# A fitted model's guesses for possibly hypothetical materials (not simulated directly)

Calculations on Mg3PdAl in Pm, monoclinic with ML-DFT (r2SCAN) yield a plasma energy of 5.27 eV.

With ML-DFT (r2SCAN), we obtain for Ba8Al3Zn7Au7 in Cm, monoclinic a plasma energy of 2.46 eV.

With ML-DFT (r2SCAN), we obtain for Ba3Ag2Sn2 in C2/m, monoclinic a plasma energy of 2.26 eV.

With ML-DFT (r2SCAN), we obtain for La3ZrAl in P4_2/mnm, tetragonal a plasma energy of 2.53 eV.

With ML-DFT (r2SCAN), we obtain for TiRhIr4 in P6_3/mmc, hexagonal a plasma energy of 4.94 eV.

With ML-DFT (r2SCAN), we obtain for TiFeIr4Zn2 in P4/mmm, tetragonal a plasma energy of 3.60 eV.

With ML-r²SCAN+rVV10, we obtain for Y6Ir2AuTe3 in C2/m, monoclinic a plasma energy of 2.51 eV.

With ML-r²SCAN+rVV10, we obtain for Na3Zr2Sc12Se13 in R-3m, rhombohedral a plasma energy of 2.16 eV.